Properties predicted by machine learning for materials that may not exist

Ga0.8125In0.1875Sb/InAs heterojunction on GaSb(001) / ML-HSE06 + SOC (remark: this method failed a lab check) / band offset VBM(In0.1875Ga0.8125Sb) − VBM(InAs) 0.6 eV
Mg8B5N10Br (space group Imma), Be on B's site / ML-r²SCAN with HSE06 band edges (remark: further charges may be stable) / (-/0) thermodynamic transition level above the valence band edge 1.4 eV
KYbMo2O8 (space group Pbcn), (100) slab / ML-DFT (r2SCAN) / specific surface energy 0.4 J/m²
Ag3VS4 (space group Pmn21), interstitial nickel (Ni(i)) / an ML model of the study of a defect (r²SCAN, against HSE06's band edges) (remark: further charges may be stable) / energy of formation of the defect with the Fermi energy at the gap centre, in the growth limit that favours it 1.2 eV